Properties predicted by machine learning (not simulated directly).

With ML-r2SCAN meta-GGA, we obtain for Y₈NbPd₇Bi₈ (R3m) a plasma energy ħω_p of 1.33 eV.

With ML-r²SCAN+rVV10, we obtain for Ba₂SrBi₂ (P4/mbm) a plasma energy ħω_p of 0.48 eV.